Estimates, from a fitted model

Columns: ML-estimated Debye temperature [kelvins]; ML-estimated volume per atom [Å³]; ML-estimated bulk modulus [GPa]; ML-estimated shear modulus G [GPa]
Er(In3Co)4 = 270 20.5 82 46
SnTl2BaSe4 = 150 30.4 23.4 13
CoSbSe = 370 18.25 112 75
Ama2 SnAg2EuSe4 = 160 26.2 38.4 15
AuCuS = 170 18.17 64 17
YGePt = 280 19.09 133 58
Pr(Bi3Ru)4 = 170 26.1 78 30
Al2Ni2LaC = 420 15.26 127 60
PtCoBa3O6 = 310 15.33 113 46
P-62m CeNi0.94Co0.06Pb = 200 22.5 74 33
NiCuF4 = 410 11.14 92 38
NdIrGe4Sn2 = 250 21.1 91 37
ErMgP = 350 20.8 75 54
Pt5CaP3 = 220 16.40 164 47
NCoC2 = 610 9.80 161 80
Gd0.04Sm0.96I3 = 130 39.2 19.7 10